# Machine-learning estimates for possibly hypothetical materials (not first-principles results)

Crystal & Space group & Theory & Estimated derivative of the smallest direct gap with respect to ln V [eV] \\
\hline
Pb$_3$SnTcF$_{12}$ & No. 173 & ML-DFT (r2SCAN) & 1.62 \\
NbGaO4 & P-62m & ML-r2SCAN+U & -2.72 \\
AuKBr$_4$ & No. 14 & ML-r2SCAN+rVV10 & 1.22 \\
BaMnF6 & R-3 & ML-r2SCAN+U & -0.32 \\
Al$_2$CaSe$_2$Te$_2$ & No. 14 & ML-DFT (r2SCAN) & 1.37 \\
Mg$_2$NaSb$_3$ & No. 2 & ML-r2SCAN+rVV10 & -0.21 \\
CuCaSrS$_3$ & No. 12 & ML-DFT (r2SCAN) & 1.03 \\
ZrCd$_2$SiP$_4$ & No. 82 & ML-DFT (r2SCAN) & 0.36 \\
Fe$_2$Zn$_2$AlScO$_8$ & No. 4 & ML-DFT (r2SCAN) & 0.45 \\
C$_8$H$_5$ClN$_4$ & No. 2 & ML-r2SCAN+rVV10 & 1.22 \\
AlZn2Hg3SbS5 & R3m & ML-r2SCAN+rVV10 & -1.17 \\
KHS$_2$O$_7$ & No. 14 & ML-DFT (r2SCAN) & -2.15 \\
LiCSO3F3 & P21/c & ML-r2SCAN+rVV10 & -2.33 \\
Ca$_2$Ba$_3$Ge$_2$N$_6$ & No. 15 & ML-DFT (r2SCAN) & -4.04 \\
taaffeite (Al$_8$BeMg$_3$O$_{16}$) & - & ML-DFT (r2SCAN) & -9.56 \\
tetragonal C1 Mo1 O6 Tl2 & I4/mmm & ML-r2SCAN+U & 4.41 \\